Estimated by a model fitted to DFT

TaON(100) [P2₁/c] with a Ni(100) [Fm3̄m] overlayer was studied in surrogate r2SCAN+rVV10 (remark: this method failed a lab check: work of separation), where its work of separation equals 1.69 J/m². Within surrogate r2SCAN+rVV10, Sb₂Te₃(0001) [R3̄m] with a TaTe₂(201̄) [C2/m] overlayer (remark: this method failed a lab check: work of separation) is found to have a work of separation of 0.29 J/m². Within surrogate r2SCAN+rVV10, W(110) [Im3̄m] with a TiAl₃(112) [I4/mmm] overlayer is found to have a work of separation of 4.91 J/m². SrHfO₃(001) [Pnma] with a Sn(100) [I4₁/amd] overlayer was studied in surrogate r2SCAN+rVV10 (remark: this method failed a lab check: work of separation), where its work of separation equals 0.82 J/m².